Calculated results with some random noise added

## zinc-blende CSi, B(C)–N(C) pair
approximate HSE results
transition level above valence band (+1/0): 0.35 eV

## α-quartz O2Si, Mg(Si)–F(i) pair
approximate HSE results
remark: Mg_Si–F_i(0) can rearrange into a lower defect; Mg_Si–F_i can rearrange into a lower defect; the host may rearrange around Mg_Si(0); F_i can rearrange into a lower defect
binding energy (positive if they attract) (Mg_Si(0) + F_i(0) → Mg_Si–F_i(0)): 1.18 eV

## Si, Au(Si)–Se(Si) pair
approximate HSE results
binding energy (positive if they attract) (between neutral defects): 2.13 eV

## hexagonal MoS2 (space group P63/mmc), interstitial Ar diffusion, bulk 2H, q=0
approximate HSE results
remark: r2SCAN's barrier changed by -0.35 eV from the smaller supercell to the larger, so it may not be converged in the cell's size
migration barrier (within the (0 0 1) plane): 1.42 eV

## α-Al2O3, C(O)–C(O) pair
approximate HSE results
remark: C_O–C_O(+6) may not be converged; C_O–C_O(+4) may not be converged; the host may rearrange around C_O–C_O(+4); a level of C_O–C_O may be missing
transition level below conduction band (+6/+4): 7.15 eV

## monoclinic GaInO4Zn (space group P2/m), N(O)–N(O) pair, ordered mixed crystal
approximate HSE results
remark: N_O–N_O(+4) can rearrange into a lower defect; N_O–N_O(+4) may not be converged; N_O(+4) may not be converged
binding energy (positive if they attract) (N_O(0) + N_O(+4) → N_O–N_O(+4)): 3.4 eV

## monoclinic HfO2 (space group P21/c), Sn(Hf)–N(i) pair
approximate HSE results
remark: N_i can rearrange into a lower defect
binding energy (positive if they attract) (Sn_Hf(0) + N_i(+2) → Sn_Hf–N_i(+2)): -0.18 eV

## AsGa, Mg(Ga)–V(As) pair
approximate HSE results
remark: v_As can rearrange into a lower defect
binding energy (positive if they attract) (Mg_Ga(-1) + v_As(+1) → Mg_Ga–v_As(0)): 1.02 eV

## beta-Ga2O3 (space group C2/m), N(O)–V(O) pair
approximate HSE results
binding energy (positive if they attract) (between neutral defects): 0.76 eV

## cubic AsB (space group F-43m), interstitial Mo diffusion, zinc-blende, q=0
approximate HSE results
remark: In r2SCAN the search met a form with two or more host atoms on other elements' sites, 2.7 eV under the path's top
migration barrier (in all three dimensions): 3.81 eV

## wurtzite GaN (space group P63mc), As on N's site next to a vacancy of N
approximate HSE results
transition level above valence band (+3/+1): 0.74 eV

## tetragonal O3SrTi (space group I4/mcm), interstitial Cu diffusion, tetragonal, q=+1
approximate HSE results
migration barrier (in all three dimensions): 1.03 eV

## trigonal La2O3 (space group P-3m1), interstitial He diffusion, hexagonal, q=0
approximate r²SCAN results
remark: The lowest form's or the saddle's largest moves, in the smaller cell and then in HSE06, add up to over 0.8 Å, so HSE06's value is less sure
migration barrier (within the (0 0 1) plane): 0.97 eV

## zircon-type HfO4Si, B(Si)–Ti(Hf) pair
approximate HSE results
remark: the host may rearrange around B_Si–Ti_Hf(+1); the host may rearrange around B_Si–Ti_Hf(+2)
transition level below conduction band (+2/+1): 7.1 eV

## cubic BN (space group F-43m), interstitial H diffusion, zinc-blende, q=-1
approximate r²SCAN results
migration barrier (in all three dimensions): 1.47 eV

## C (space group Fd-3m), B on C's site next to Be on C's site
approximate HSE results
binding energy (positive if they attract) (B_C(-1) + Be_C(-1) → B_C–Be_C(-2)): -1.32 eV

## zinc-blende GeSi, P(Si)–Sb(Si) pair, ordered mixed crystal
approximate HSE results
transition level above valence band (+2/+1): 0.4 eV

## rhombohedral perovskite AlLaO3, F(O)–V(Al) pair
approximate HSE results
binding energy (positive if they attract) (F_O(+1) + v_Al(-3) → F_O–v_Al(-2)): 0.6 eV

## cubic CaF2, V(F)–H(i) pair
approximate HSE results
remark: the atom fills the vacancy
transition level below conduction band (+2/0): 5.15 eV

## HfZrO4 (space group Pc), Al on Zr's site next to La on Hf's site, an ordered alloy
approximate HSE results
binding energy (positive if they attract) (Al_Zr(-1) + La_Hf(-1) → Al_Zr–La_Hf(-2)): 0.3 eV

## ZrSiO4 (space group I41/amd), N migration by the vacancy mechanism, zircon-type, on O's site, paired with a vacancy of O, charge +1
approximate r²SCAN results
remark: In r2SCAN a form with the empty site further from the guest, or the host further rearranged, lies up to 0.5 eV below the lowest compact form; The r2SCAN search in 96 sites also met a path whose top is at only about 1.8 eV
migration barrier (along [1 0 0]): 1.87 eV

## hexagonal BeO (space group P63mc), migration of the Ga(Be)–V(Be) pair, wurtzite, q=-1
approximate HSE results
migration barrier (within the (0 0 1) plane): 2.1 eV

## SnO2 (space group P42/mnm), Na migration by the interstitial mechanism, rutile, charge +1
approximate r²SCAN results
migration barrier (along [0 0 1]): 0.17 eV

## alpha-quartz GeO2 (space group P3121), Hf on Ge's site next to a vacancy of Ge
approximate HSE results
remark: the host may rearrange around Hf_Ge–v_Ge(+1); v_Ge can rearrange into a lower defect
binding energy (positive if they attract) (Hf_Ge(+1) + v_Ge(0) → Hf_Ge–v_Ge(+1)): 2.14 eV

## InP, Be(In)–Mg(In) pair
approximate HSE results
binding energy (positive if they attract) (Be_In(-1) + Mg_In(-1) + 2 h⁺ → Be_In–Mg_In(0)): 0.29 eV

## cubic O3Y2 (space group Ia-3), Hf(Y)–H(i) pair
approximate HSE results
binding energy (positive if they attract) (Hf_Y(+1) + H_i(+1) → Hf_Y–H_i(+2)): -0.02 eV

## MgO, N(O)–N(O) pair
approximate HSE results
remark: N_O–N_O(+4) may not be converged
transition level above valence band (+4/+3): 0.52 eV

## baddeleyite (O2Zr), Al(Zr)–Ge(Zr) pair
approximate HSE results
binding energy (positive if they attract) (Al_Zr(-1) + Ge_Zr(0) → Al_Zr–Ge_Zr(-1)): 0.48 eV

## tetragonal OSn (space group P4/nmm), interstitial K diffusion, tetragonal, q=+1
approximate HSE results
migration barrier (within the (0 0 1) plane): 0.86 eV

## wurtzite AlN (space group P63mc), C on N's site next to O on N's site
approximate HSE results
transition level above valence band (0/-2): 5.54 eV

## anatase O2Ti (space group I41/amd), Mg(Ti)–H(i) pair
approximate HSE results
binding energy (positive if they attract) (Mg_Ti(-2) + H_i(+1) → Mg_Ti–H_i(-1)): 0.57 eV